Estimates for ideal, clean interfaces

compound & theory & remark & result \\
\hline
Cu3Al(021) [Pmmn]/InSe(0001) [R3m] junction & surrogate r2SCAN+rVV10 & this method failed a lab check: work of separation & work of interfacial separation 0.5 J/m^2 \\
Zr3O(0001) [R-3c]/Si(111) [Fd-3m] junction & surrogate r2SCAN+rVV10 & this method failed a lab check: work of separation & work of interfacial separation 3.7 J/m^2 \\
Nb3Te(100) [Pm-3n]/VTc(111) [Pm-3m] junction & surrogate r2SCAN+rVV10 & - & work of interfacial separation 4.8 J/m^2 \\
NbN(10-12) [P-6m2]/InSe(0001) [P-6m2] junction & surrogate r2SCAN+rVV10 & this method failed a lab check: work of separation & work of interfacial separation 2 J/m^2 \\
Pnnm CuSe2(010) on I-42d SiO2(110) & surrogate r2SCAN+rVV10 & this method failed a lab check: work of separation & work of interfacial separation 0.6 J/m^2 \\
SiTe2(0001) [P-3m1]/MgAu(100) [Pm-3m] junction & surrogate r2SCAN+rVV10 & - & work of interfacial separation 1.6 J/m^2 \\
P63/mmc Cd(0001) on P4/mmm TiAlN2(001) [rock salt (100)] & surrogate r2SCAN+rVV10 & - & work of interfacial separation 1.2 J/m^2 \\
SrTl(110) [Pm-3m]/Y2C3(100) [I-43d] junction & surrogate r2SCAN+rVV10 & - & work of interfacial separation 1.3 J/m^2 \\
LaSb5O12(10-14) [R-3m]/CuBSe2(110) [I-42d] junction & surrogate r2SCAN+rVV10 & - & work of interfacial separation 0.9 J/m^2 \\
Cu(100) [Fm-3m]/KZnF3(100) [Pm-3m] junction & surrogate r2SCAN+rVV10 & this method failed a lab check: work of separation & work of interfacial separation 0.9 J/m^2 \\
Co2FeAl(100) [Fm-3m]/MgMoN2(10-12) [P6_3/mmc] junction & surrogate r2SCAN+rVV10 & this method failed a lab check: work of separation & work of interfacial separation 4 J/m^2 \\
I4/mcm Mo2B(211) on I4/mmm Pa(110) & surrogate r2SCAN+rVV10 & - & work of interfacial separation 4.5 J/m^2 \\
MoO2(10-1) [P2_1/c]/La4Ti3O12(0001) [R-3] junction & surrogate r2SCAN+rVV10 & this method failed a lab check: work of separation & work of interfacial separation 1.1 J/m^2 \\
Nb2Se(001) [C2/m]/CaWO4(101) [I4_1/a] junction & surrogate r2SCAN+rVV10 & this method failed a lab check: work of separation & work of interfacial separation 0.6 J/m^2 \\
GeO2(110) [P4_2/mnm]/Ge3N4(10-10) [P31c] junction & surrogate r2SCAN+rVV10 & - & work of interfacial separation 1.2 J/m^2 \\
Al(111)/Sc2O3(110) (bixbyite structure) interface & surrogate r2SCAN+rVV10 & this method failed a lab check: a work of adhesion's change between two substrates & work of separation (WoS) 1.2 J/m^2 \\